Surrogate-model predictions

ML-estimated r2SCAN run on 3C-SiC, Mo_C–V_C complex [0] finished: migration energy = 5.45 eV
ML-estimated HSE06 run on C (Fd-3m), chlorine substituting for carbon next to germanium on the carbon site finished: association energy for Cl_C(0) + Ge_C(0) → Cl_C–Ge_C(0) = 0.55 eV
ML-predicted HSE06 run on o-HfO2 (Pca21), Si at a site normally held by O immediately neighbouring Re at a site normally held by Hf (remark: shallow levels aren't counted) finished: ε(-1/-2) above the valence band maximum = 4.51 eV
surrogate HSE06 run on wurtzite AlN, Si on Al's site next to interstitial Li (remark: shallow levels aren't counted) finished: ε(+2/0) referenced to the valence band edge = 4.53 eV
ML-predicted HSE06 run on CuAu-I ordered InGaAs2 (P-4m2), N substituting for As adjacent to the Cd-on-Ga substitution, an ordered alloy finished: neutral complex dissociation energy = 0.44 eV
ML-estimated HSE06 run on 2H-MoS2, Hf on Mo's site next to P on S's site finished: binding energy of the 0 complex = 0.4 eV
ML-predicted HSE06 run on cubic ZnS, N_i interstitial next to interstitial sodium finished: binding energy (positive if they attract) (between neutral defects) = 2.89 eV
ML-estimated HSE06 run on hexagonal La2O3 (P-3m1), Te on the O site beside Ge on the La site finished: binding energy associated with Ge_La(-1) + Te_O(0) → Ge_La–Te_O(-1) = 1.35 eV
ML-predicted HSE06 run on B3 AlAs, N in place of one As atom next to the Al vacancy finished: binding energy (positive if they attract) (N_As(0) + v_Al(-1) → N_As–v_Al(-1)) = 0.44 eV
estimated HSE06 run on sinoite (Si2N2O), P on Si's site next to S on N's site finished: Fermi-level-dependent binding energy at the conduction band's bottom = 0.45 eV
surrogate HSE06 run on wurtzite GaN (P63mc), nearest-neighbour configuration of the Cu_Ga substitutional defect and a single Li interstitial (remark: shallow levels aren't counted) finished: +1/0 thermodynamic level below the CBM = 3.04 eV
estimated HSE06 run on antiferrodistortive SrTiO3, Ga on Sr's site next to a vacancy of O finished: binding energy (positive if they attract) (Ga_Sr(-1) + v_O(+2) → Ga_Sr–v_O(+1)) = 0.32 eV
ML-predicted HSE06 run on monoclinic ZrO2, In in place of one Zr atom beside Cl on the O site (remark: shallow levels aren't counted) finished: transition level above valence band (0/-1) = 4.94 eV
estimated HSE06 run on zinc-blende InP, I_P-Re_In pair finished: binding energy (positive if they attract) (between neutral defects) = 0.67 eV
ML-estimated HSE06 run on Hf0.5Zr0.5O2 in hafnia's polar orthorhombic form, with Hf and Zr in alternate (001) planes, Ta on the Hf sublattice in the first coordination shell of Re at a site normally held by Hf finished: charge-conserving binding energy for Re_Hf(-2) + Ta_Hf(-1) → Re_Hf–Ta_Hf(-3) = 0.36 eV
ML-estimated r2SCAN run on zircon, ZrSiO4, +1 state of interstitial Nb finished: hopping barrier for long-range diffusion = 0.49 eV
estimated r2SCAN run on CdTe, vacancy-mediated W_Cd (V_Cd partner) with charge -1, zinc-blende finished: kinetic barrier to long-range diffusion = 1.72 eV
estimated HSE06 run on bixbyite Y2O3, Li substituting for Y in the first coordination shell of Be at an interstitial site finished: fixed-charge binding energy (q = +2) = 1.04 eV
surrogate HSE06 run on wurtzite BeO, Ga on Be's site next to Ga on Be's site finished: binding energy associated with Ga_Be(-1) + Ga_Be(+1) → Ga_Be–Ga_Be(0) = 1.42 eV
ML-estimated HSE06 run on sapphire (Al2O3), extra H atom between lattice sites in the first coordination shell of As on the O sublattice finished: complex binding energy, As_O(+3) + H_i(+1) → As_O–H_i(+4) = -0.53 eV
estimated HSE06 run on silicon, Ag_Si-F_i pair (remark: shallow levels aren't counted) finished: position of the +1/0 level above the VBM = 0.44 eV
ML-HSE06 run on wurtzite ZnO (P63mc), Ni interstitial next to a single Zn interstitial finished: association energy for Ni_i(+1) + Zn_i(+2) → Ni_i–Zn_i(+3) = -0.89 eV
ML-predicted HSE06 run on alpha-quartz SiO2, Y_Si-K_i pair (remark: shallow levels aren't counted) finished: 0/-2 level relative to the VBM = 7.31 eV
ML-predicted HSE06 run on rhombohedral LaAlO3, Sr on the La sublattice as a nearest neighbour of F at a site normally held by O (remark: shallow levels aren't counted) finished: thermodynamic charge transition level (+1/0) from the valence band = 0.09 eV